Estimates, from a fitted model

Columns: ML-estimated energy gap [eV]; ML-estimated energy of formation [eV/atom]; ML-estimated high-frequency dielectric constant; ML-estimated elastic modulus [gigapascals]; ML-estimated atomic volume [Å³]
BiNb2EuO8 is 3.6, -2.79, 5.3, 151, 13.09
K0.5Li0.5ClO3 is 8.0, -0.81, 2.35, 28.2, 14.87
AgInGeSe4 (I-4, #82) is 1.7, -0.43, 7.3, 42.5, 26.0
CaSiGeO5 is 6.0, -2.86, 3.19, 182, 10.94
Ti4TaHo4K3S18 is 1.2, -1.75, 6.9, 53, 23.4
TaAgP3 is 0.48, -0.40, 18.1, 146, 17.19
Eu5Sn2.7Ge0.3S12 is 1.8, -1.55, 6.7, 57, 24.3
CeH3CSeO7 is 3.8, -1.74, 2.87, 61, 11.49
CaTaTi2N5 is 1.3, -1.52, 10.2, 298, 11.48
Al0.47Ga0.53CuTe2 is 1.6, -0.41, 8.7, 64, 26.9
InSr4As2.62I3.38 is 1.7, -1.44, 5.7, 39.8, 33.9
Ti4GaSe4O4 is 0.38, -2.12, 8.5, 100, 16.37
AlGe3Se8Ag is 2.2, -0.48, 7.0, 42.2, 25.4
SSbTeTl is 0.68, -0.28, 16.8, 30.9, 29.4
NaPSe2 (Pbca, #61) is 2.1, -0.60, 5.9, 28.3, 25.0
PbMo0.6W0.4O4 is 3.5, -1.85, 4.85, 65, 14.91
SbBr2 is 2.5, -0.55, 6.1, 19.1, 33.3
Sc4C3 is 0.9, -0.73, 13.6, 168, 13.69
Bi2Se0.2Te1.8S is 0.30, -0.23, 23.3, 48.2, 30.9
Dy2Ti2O6.85S0.15 is 3.2, -3.61, 5.2, 250, 11.92
Tc0.95Ge0.05O2 is 0.65, -1.61, 10.7, 235, 10.65
Mg0.15Ga1.85O3 is 5.1, -2.32, 3.48, 212, 10.50
MgSi5.4Mo0.6N8 is 3.4, -1.22, 4.40, 304, 10.82
Zn2Nd2GeB2O10 is 4.6, -2.77, 3.46, 144, 11.40
KGePS4 is 2.8, -0.69, 4.65, 23.6, 25.6
Zn4KAs3 is 0.9, -0.37, 10.6, 48.4, 22.0
Al2In3Se11AsP2 is 2.0, -0.56, 7.0, 37.4, 26.4
OsCl3.92I0.08 is 1.4, -0.57, 5.2, 20.6, 24.9
Ca2ScSbS6 is 1.6, -1.61, 6.6, 65, 22.8
YbInFe2O6 is 2.0, -2.27, 4.98, 192, 11.43
AlIn2BP4 is 1.9, -0.32, 9.1, 116, 20.2
Ce2Te0.6Se0.4O2 is 2.1, -3.31, 5.4, 105, 21.0